(11-20) Sr4ZrO6 surface (space group R-3c); ML-r2SCAN; ionization potential (IP): 4.11 eV
(11-20) Zn4InPSe4 surface (space group R3m); ML-r²SCAN+rVV10; ionization potential (IP): 5.73 eV
(110) copper iron sulfide surface (space group Pmc21); ML-r²SCAN+rVV10; ionization potential (IP): 5.67 eV
(0001) CsHfTcN4 surface (space group R-3m); ML-r2SCAN; ionization potential (IP): 3.46 eV
(210) cubic antiperovskite Ca3AsN surface; ML-r²SCAN+rVV10; ionization potential (IP): 2.83 eV
(110) Hg2TiO4 surface (space group Fd-3m); ML-r2SCAN; ionization potential (IP): 6.31 eV
(110) TaSbO4 surface (space group Cmc21); ML-r2SCAN; ionization potential (IP): 6.66 eV
(010) Cd2GaAsSe2 surface (space group Cmc21); ML-r²SCAN+rVV10; ionization potential (IP): 5.56 eV
(120) CdInAsS surface (space group Pca21); ML-r2SCAN; ionization potential (IP): 5.51 eV
(10-10) La3WO6Cl3 surface (space group P63/m); ML-r²SCAN+rVV10; ionization potential (IP): 6.99 eV
(102) ordered BeTe0.5Se0.5 surface (space group I-42d); ML-r²SCAN+rVV10; ionization potential (IP): 5.87 eV
Sr4CaO5 (space group P2/m), (201) surface; ML-r2SCAN; ionization potential (IP): 3.81 eV
(110) Au2ScO4 surface (space group C2/c); ML-r2SCAN; ionization potential (IP): 6.05 eV
(110) AgRhSnS4 surface (space group Imma); ML-r2SCAN; ionization potential (IP): 5.50 eV
BeZnO2 (space group R3m), (0001) surface; ML-r2SCAN; ionization potential (IP): 5.91 eV
(101) zinc thioaluminate surface (space group P-42m); ML-r²SCAN+rVV10; ionization potential (IP): 6.68 eV